Surrogate-model predictions

When the Ta(Ga)–W(In) complex in monoclinic indium gallium zinc oxide (InGaZnO4) (P2/m) (an ordered alloy) is calculated with ML-estimated HSE06 hybrid DFT, the E_bind (positive if bound) for neutral pair from neutral constituents is -0.38 eV.
We ran surrogate HSE06 hybrid DFT on the Zn(Ga)–Mn(i) complex in beta-gallium sesquioxide (C2/m) and found that its E_bind (positive if bound) for Zn(Ga)′ + Mn(i)^× → (Zn(Ga)–Mn(i))′ is 0.27 eV.
We ran ML-estimated HSE06 hybrid DFT on the Cl(O)–N(O) complex in cuprite red copper oxide and found that its E_bind (positive if bound) for neutral pair from neutral constituents is 1.26 eV.
When Mg on Ga's site next to Na on Ga's site in zinc-blende GaAs (F-43m) is calculated with estimated HSE06 hybrid DFT (remark: shallow levels aren't counted), the (2−/−) level relative to the valence band maximum is 0.42 eV.
When Sc on Ge's site next to interstitial O in zinc-blende SiGe (F-43m) (an ordered alloy) is calculated with ML-estimated HSE06 hybrid DFT, the E_bind (positive if bound) for neutral pair from neutral constituents is 0.53 eV.
When P on Te's site next to Ta on Zn's site in ZnTe (F-43m) is calculated with estimated HSE06 hybrid DFT (remark: shallow levels aren't counted), the (−/0) level relative to the valence band maximum is 2.1 eV.
When the Ga(Mo)–Ga(Mo) complex in 2H-moly disulfide is calculated with ML-predicted HSE06 hybrid DFT, the E_bind (positive if bound) for Ga(Mo)^× + Ga(Mo)^× → (Ga(Mo)–Ga(Mo))^× is 0.62 eV.
When the C(N)–O(i) complex in wurtzite aluminium nitride (P6_3mc) is calculated with estimated HSE06 hybrid DFT (remark: shallow levels aren't counted), the (−/0) level relative to the valence band maximum is 2.06 eV.
We ran ML-r2SCAN meta-GGA on Be migration by the interstitial mechanism in WS2 (P63/mmc) (bulk 2H, charge 0) and found that its migration barrier is 0.91 eV.
We ran ML-estimated HSE06 hybrid DFT on antisite C on the Si sublattice next to vanadium at an interstitial site in 4H-carborundum and found that its E_bind (positive if bound) for neutral pair from neutral constituents is 1.89 eV.
We ran surrogate HSE06 hybrid DFT on the Na(Zr)–Sr(Zr) complex in m-zirconium(IV) oxide and found that its E_bind (positive if bound) for EF at midgap is -0.88 eV.
We ran ML-HSE06 hybrid DFT on the Se(Sb)–C(i) complex in zinc-blende gallium(III) antimonide (F-43m) and found that its E_bind (positive if bound) for Se(Sb)^• + C(i)′′ → (Se(Sb)–C(i))′ is 1.12 eV.
When the Mo(Si)–N(O) complex in sinoite (disilicon dinitride oxide) is calculated with ML-predicted HSE06 hybrid DFT (remark: shallow levels aren't counted), the (−/0) level relative to the valence band maximum is 3.79 eV.
When F migration by the vacancy mechanism in BeO (P63mc) (wurtzite, on O's site, paired with a vacancy of O, charge +3) is calculated with estimated r2SCAN meta-GGA, the migration barrier is 1.95 eV.
We ran ML-predicted HSE06 hybrid DFT on interstitial Ni next to interstitial Ni in wurtzite GaN (P63mc) and found that its E_bind (positive if bound) for Ni(i)^× + Ni(i)^• → (Ni(i)–Ni(i))^• is 0.35 eV.
When Au migration by the vacancy mechanism in CoSi2 (Fm-3m) (fluorite-type, on Si's site, paired with a vacancy of Si) is calculated with ML-predicted r2SCAN meta-GGA, the migration barrier is 1.86 eV.